{"compound": "Zn₈Ir₂Pd intermetallic", "space_group": "Immm, orthorhombic", "method": "ML-r2SCAN", "estimated band gap [eV]": 0.00}
{"compound": "In₂PtSe₂O₂", "space_group": "P2₁, monoclinic", "method": "ML-r2SCAN+rVV10", "hole mass [m_e]": 1.09}
{"compound": "amorphous As40Si17Ga43", "method": "ML-r2SCAN+D3", "remark": "a learned potential made the glass", "formation energy [eV/atom]": -0.40}
{"compound": "Co₂FeAl(111) deposited on Ba₄Ta₂O₉(0001), coincidence cell 2", "method": "ML-r2SCAN+rVV10", "remark": "this method failed a lab check", "work of separation [J/m²]": 1.00}